ML estimates (not first-principles results)

ML-r2SCAN meta-GGA predicts that Be₄BCl₃F₈ (Amm2, No. 38) has a hole mass of 4 m_e.

ML-r²SCAN+rVV10 on a learned potential's paths gives Sr migration by the vacancy mechanism in Sr5Sb3F (I4/mcm) (charge: 2, path: the easiest) a migration barrier of 0.8 eV.

ML-r²SCAN+rVV10 predicts that amorphous Pd54Si46 oxide (remark: a learned potential made the glass) has a density of 4.1 g/cm³.

ML-r²SCAN+rVV10 gives amorphous As16Sb12Se72 (remark: a learned potential made the glass) a Young's modulus of 15 GPa.